Values estimated by a neural network for known or invented materials (not first-principles results).

Compound  Space group  Case  Functional  Remark  Result
Hg₀.₅₆₂₅Zn₀.₄₃₇₅S/In₀.₅Ga₀.₅As₀.₂₅P₀.₇₅ on GaAs(110)  -  -  ML-HSE06 with spin–orbit coupling  this method failed a lab check  conduction band step from Hg₀.₅₆₂₅Zn₀.₄₃₇₅S to In₀.₅Ga₀.₅As₀.₂₅P₀.₇₅ 0.86 eV
AlAs₀.₅₆₂₅P₀.₄₃₇₅/InAs on GaAs(001)  -  -  ML-HSE06 with spin–orbit coupling  this method failed a lab check  conduction band step from AlAs₀.₅₆₂₅P₀.₄₃₇₅ to InAs -0.55 eV
tetragonal AlGaBaTe₄  P4/nbm, No. 125  substitutional magnesium on the gallium site  ML-HSE  further charges may be stable  acceptor level (0/1−) above Ev 0.12 eV
monoclinic In₃YRbCs₅As₂P₄ (100) surface  C2/m, No. 12  -  ML-r²SCAN+rVV10  -  valence band maximum below the vacuum level 1.92 eV